Task: estimate the ML-r2SCAN result for Cd<sub>2</sub>Hf<sub>4</sub>N<sub>3</sub> [P-6m2, #187].
Answer: total magnetic moment per atom 0.000 μB/atom